Learned estimates of DFT results for real and hypothetical materials (not first-principles results)

With an ML model of an optimally tuned hybrid with spin-orbit coupling, we obtain for triclinic hafnium oxynitrate in No. 2 an estimated band gap of 7.3 eV.
With ML-r²SCAN with HSE06 band edges, we obtain for In_Ag in trigonal BaAg2MgV2O8 in No. 147 (remark: further charges may be stable) a trap level Et − Ev (0/+1) of 3.0 eV.
Calculations on SrCa4Ho4Sn2O15 in P-6 with ML-r²SCAN yield an optical dielectric constant of 3.8.
With ML-r²SCAN, we obtain for a neutral Ta vacancy in HfTaMo in C2/m (Ta-rich) a formation energy E_f of 3.3 eV.
With ML-r²SCAN+rVV10 with HSE06 band edges, we obtain for CuPd(110)/Al-terminated LiAlO2(101) a barrier height ΦBn of 3.6 eV.
With ML-r²SCAN, we obtain for monoclinic La3SbO3 in No. 12 (at 300 K) a κ_lat without phonon-isotope scattering of 2.5 W/mK.
With ML-r²SCAN, we obtain for trigonal MgBeO2 in No. 156 (at 300 K) a κ_lat without phonon-isotope scattering of 42 W/mK.
Calculations on the 1L WSSe (S side down)/CoSi2(110) interface with ML-r²SCAN+rVV10 yield an energy per unit area to separate the interface into unrelaxed slabs of 0.6 J/m².
With ML-r²SCAN on a learned potential's paths, we obtain for migration of the O vacancy in triclinic AlSbAuO4 in No. 1 (ion charge: -2, path: the easiest) a migration energy of 1.1 eV.
Calculations on triclinic Hf32ZnSi7O8 (011) in No. 1 with ML-r²SCAN yield a surface energy γ of 2.0 J/m².
With ML-r²SCAN+rVV10 with HSE06 band edges, we obtain for Ga(010)/KCl(110) a barrier height ΦBn of 2.8 eV.
With ML-r²SCAN, we obtain for trigonal Sn2Ge3PbSe9 (10-11) in No. 162 a workfunction of 5.1 eV.